Calculated results with some random noise added

Within approximate HSE06, the La_Al-Mg_Al associate in corundum (Al₂O₃) is found to have a binding energy Eb (isolated defects minus complex) for Fermi level at the valence band maximum of 0.16 eV.
Within approximate HSE06, the Hᵢ-Hᵢ associate in m-ZrO₂ is found to have a binding energy Eb (isolated defects minus complex) for (Hᵢ–Hᵢ)[2+] formed from Hᵢ[+] + Hᵢ[+] of 0.18 eV.
Within approximate HSE06, C on Si's site next to a vacancy of N in beta-Si3N4 (P63/m) (remark: C_Si–v_N can rearrange into a lower defect) is found to have a binding energy Eb (isolated defects minus complex) for (C_Si–Va_N)[−] formed from C_Si[0] + Va_N[−] of 1.6 eV.
The Va_O-Va_O associate in HfZrO₄ (Pc, #7) (ordered alloy) was studied in approximate HSE06, where its binding energy Eb (isolated defects minus complex) for Fermi level in the middle of the gap equals -0.5 eV.
The As_Si-Cl_C associate in 4H-SiC (P6₃mc, #186) was studied in approximate HSE06, where its binding energy Eb (isolated defects minus complex) for (As_Si–Cl_C)[−] formed from As_Si[+] + Cl_C[−] + e⁻ equals 1.18 eV.
Within approximate HSE06, the Mg_Hf-N_O associate in HfO₂ (Pca2₁, #29) is found to have a binding energy Eb (isolated defects minus complex) for Fermi level at the conduction band minimum of -0.7 eV.
Within approximate HSE06, Zr on Si's site next to interstitial Li in α-quartz SiO2 (P3221) is found to have a binding energy Eb (isolated defects minus complex) for Fermi level at the valence band maximum of 0.14 eV.
Within approximate HSE06, the Mg_Ga-Va_P associate in zinc-blende GaP (remark: v_P can rearrange into a lower defect) is found to have a binding energy Eb (isolated defects minus complex) for (Mg_Ga–Va_P)[3−] formed from Mg_Ga[−] + Va_P[2−] of 0.08 eV.
Within approximate HSE06, the In_Zn-S_O associate in wurtzite ZnO is found to have a binding energy Eb (isolated defects minus complex) for neutral pair from neutral constituents of 0.03 eV.
Within approximate HSE06, the Sb_Si-Siᵢ associate in diamond cubic Si (Fd-3m, #227) is found to have a binding energy Eb (isolated defects minus complex) for neutral pair from neutral constituents of 0.43 eV.
Within approximate HSE06, Ca on Ga's site next to In on Ga's site in wurtzite GaN (P63mc) is found to have a binding energy Eb (isolated defects minus complex) for (Ca_Ga–In_Ga)[+] formed from Ca_Ga[+] + In_Ga[0] of 0.17 eV.
Within approximate HSE06, the Al_In-N_O associate in bixbyite In₂O₃ (Ia-3, #206) (remark: the host may rearrange around Al_In–N_O(+3)) is found to have a binding energy Eb (isolated defects minus complex) for Fermi level in the middle of the gap of 0.94 eV.
Within approximate HSE06, N on O's site next to a vacancy of O in beta-Ga2O3 (C2/m) is found to have a binding energy Eb (isolated defects minus complex) for (N_O–Va_O)[−] formed from N_O[−] + Va_O[0] of 0.16 eV.
Within approximate HSE06, the Ca_Al-Li_Al associate in wurtzite AlN (P6₃mc, #186) is found to have a binding energy Eb (isolated defects minus complex) for neutral pair from neutral constituents of 1.01 eV.
The S_As-Sn_Ga associate in zinc-blende GaAs was studied in approximate HSE06, where its binding energy Eb (isolated defects minus complex) for (S_As–Sn_Ga)[2+] formed from S_As[+] + Sn_Ga[+] equals -0.48 eV.
Within approximate HSE06, B on C's site next to Si on C's site in C (Fd-3m) is found to have a binding energy Eb (isolated defects minus complex) for (B_C–Si_C)[0] formed from B_C[−] + Si_C[0] + h⁺ of -0.21 eV.
Within approximate HSE06, the S_N-Va_B associate in c-BN (remark: S_N–v_B(0) has rearranged away from the named sites) is found to have a binding energy Eb (isolated defects minus complex) for (S_N–Va_B)[0] formed from S_N[+] + Va_B[−] of 3.53 eV.